Machine-learning estimates, not calculations

## α-Al2O3 (space group R-3c), Fe on Al's site next to N on O's site
ML-HSE06 results
binding energy (positive if they attract) (between neutral defects): 0.58 eV